Estimates, from a fitted model

For each compound: ML-estimated fundamental gap [eV]; ML-estimated thermal conductivity [W/(m K)]; ML-estimated bulk modulus [GPa]; ML-estimated formation enthalpy [eV/atom]
SrSO3: 5.81 1.81 57 -2.45
ZnCr6Se10: 0.97 2.58 73 -0.74
RbSc(WO4)2: 4.38 2.56 34 -2.62
Gd4Ti(SO)4: 1.11 1.56 100 -3.00
K2SnP2O6 (space group P21/c, no. 14): 4.09 1.66 27 -2.27
MgAs2Sn: 1.11 5.6 54 -0.37
Tb3S2NO: 2.51 2.44 90 -2.67
SrScMnRuO6: 0.74 2.94 160 -2.54
Cu0.47Ag0.03GePb1.75S4: 1.56 0.60 39 -0.49
Ca2Ni0.3Zn0.7TeO6: 4.01 1.98 140 -2.31
Sr3In2P4: 1.36 2.12 51 -0.96
RuSO4: 2.05 6.6 65 -1.25
Sb0.12Bi0.88SeI: 1.33 0.59 22 -0.34
Rb4PbCl6 (space group R-3c, no. 167): 4.32 0.463 14 -1.93
Sr3Sm2Br2O5 (space group I4/mmm, no. 139): 4.73 1.77 68 -3.30
HfAl2HgSe6: 1.91 0.71 33 -1.04
DyNb0.6V0.4O4: 3.88 3.90 150 -3.33
Ba3Ta2S9: 1.97 0.72 43 -1.68
Ag0.02Na0.98I: 5.54 1.31 16 -1.47
BiI0.37Br0.63: 0.17 0.59 19 -0.43
BiSBr0.8Cl0.2 (space group Pnma, no. 62): 1.88 0.74 28 -0.60
Cs4FeAs3Se7: 1.29 0.64 17 -0.80
HfAuN2: 1.62 14.5 190 -0.82
Al0.9Ga0.1N: 5.67 27.7 210 -1.55